Machine-learning estimates for materials that may not exist (not first-principles results):

When C<sub>2</sub>PdRb<sub>2</sub> [P-3m1] (temperature: 300) is calculated with ML-r²SCAN+rVV10, the κ<sub>L</sub> (avg., isotopically pure, 300 K, r2SCAN-BTE) is 6.0 W/m-K.
We ran ML-DFT-r2SCAN on La2ZnPdO6 [Cmc21] and found that its κ<sub>L</sub> (avg., isotopically pure, 300 K, r2SCAN-BTE) is 3.9 W/m-K.
We ran ML-r²SCAN+rVV10 on Rb2LiPS4 [P-1] and found that its κ<sub>L</sub> (avg., isotopically pure, 300 K, r2SCAN-BTE) is 0.65 W/m-K.
We ran ML-r²SCAN+rVV10 on AlBe<sub>2</sub>LiP<sub>2</sub>Se [Imm2] (evaluated at temperature T = 300 K) and found that its isotope-pure lattice thermal conductivity (LTC) is 23.1 W/m-K.
We ran ML-DFT-r2SCAN on CdGdOP [R-3m] (evaluated at temperature T = 300 K) and found that its isotope-pure lattice thermal conductivity (LTC) is 4.9 W/m-K.
When Hf<sub>2</sub>O<sub>7</sub>Sr<sub>3</sub> [Cm] is calculated with ML-DFT-r2SCAN, the κ<sub>L</sub> (avg., isotopically pure, 300 K, r2SCAN-BTE) is 2.39 W/m-K.
When Mg<sub>3</sub>Pb<sub>2</sub>Se<sub>16</sub>Sn<sub>2</sub>Tl<sub>2</sub>W<sub>4</sub> [I-42d] (temperature: 300) is calculated with ML-DFT-r2SCAN, the κ<sub>L</sub> (avg., isotopically pure, 300 K, r2SCAN-BTE) is 0.318 W/m-K.
When BaO<sub>12</sub>RaTe<sub>2</sub>Ti<sub>2</sub> [P-1] (evaluated at temperature T = 300 K) is calculated with ML-DFT-r2SCAN, the isotope-pure lattice thermal conductivity (LTC) is 2.59 W/m-K.
We ran ML-DFT-r2SCAN on As<sub>2</sub>Ge<sub>2</sub>Sr [P4<sub>2</sub>mc] (temperature: 300) and found that its κ<sub>L</sub> (avg., isotopically pure, 300 K, r2SCAN-BTE) is 1.22 W/m-K.
When FNdO<sub>3</sub>Pb [C2/m] is calculated with ML-DFT-r2SCAN, the κ<sub>L</sub> (avg., isotopically pure, 300 K, r2SCAN-BTE) is 3.7 W/m-K.
We ran ML-r²SCAN+U on TiCdO3 [R-3] (at 300 K) and found that its isotope-pure lattice thermal conductivity (LTC) is 6.2 W/m-K.
When BaPtS<sub>6</sub>Sc<sub>2</sub> [R-3] (evaluated at temperature T = 300 K) is calculated with ML-DFT-r2SCAN, the isotope-pure lattice thermal conductivity (LTC) is 2.90 W/m-K.
We ran ML-r²SCAN+rVV10 on Zn3GeP2Se2 [P-4m2] (temperature: 300) and found that its κ<sub>L</sub> (avg., isotopically pure, 300 K, r2SCAN-BTE) is 20.8 W/m-K.
We ran ML-DFT-r2SCAN on BBaTe<sub>3</sub> [P1] and found that its κ<sub>L</sub> (avg., isotopically pure, 300 K, r2SCAN-BTE) is 0.36 W/m-K.
We ran ML-r²SCAN+rVV10 on Cu<sub>2</sub>GeMgTe<sub>4</sub> [I-42m] and found that its κ<sub>L</sub> (avg., isotopically pure, 300 K, r2SCAN-BTE) is 6.3 W/m-K.
We ran ML-r²SCAN+rVV10 on Bi<sub>2</sub>Se<sub>2</sub>Te [P-1] (evaluated at temperature T = 300 K) and found that its isotope-pure lattice thermal conductivity (LTC) is 0.90 W/m-K.
We ran ML-r²SCAN+rVV10 on ZnAc4P4S [R3m] and found that its κ<sub>L</sub> (avg., isotopically pure, 300 K, r2SCAN-BTE) is 4.4 W/m-K.
We ran ML-r²SCAN+rVV10 on As7Ir9S24 [R3] and found that its κ<sub>L</sub> (avg., isotopically pure, 300 K, r2SCAN-BTE) is 10.6 W/m-K.
When Ba<sub>2</sub>CuO<sub>8</sub>P<sub>2</sub> [C2/m] (evaluated at temperature T = 300 K) is calculated with ML-DFT-r2SCAN, the isotope-pure lattice thermal conductivity (LTC) is 3.19 W/m-K.
When CEu<sub>2</sub>F<sub>2</sub>N<sub>2</sub> [P-3m1] (evaluated at temperature T = 300 K) is calculated with ML-DFT-r2SCAN, the isotope-pure lattice thermal conductivity (LTC) is 4.0 W/m-K.
When Au<sub>31</sub>S<sub>16</sub>Tl [R-3m] is calculated with ML-r²SCAN+rVV10, the κ<sub>L</sub> (avg., isotopically pure, 300 K, r2SCAN-BTE) is 0.63 W/m-K.
When Ca<sub>2</sub>Na<sub>3</sub>O<sub>6</sub>Sb [C2/m] (temperature: 300) is calculated with ML-DFT-r2SCAN, the κ<sub>L</sub> (avg., isotopically pure, 300 K, r2SCAN-BTE) is 5.7 W/m-K.
We ran ML-r²SCAN+rVV10 on CaBe2As2 [P-3m1] and found that its κ<sub>L</sub> (avg., isotopically pure, 300 K, r2SCAN-BTE) is 26.9 W/m-K.
When C9H5BrO2 [P21] (at 300 K) is calculated with ML-DFT-r2SCAN, the isotope-pure lattice thermal conductivity (LTC) is 1.49 W/m-K.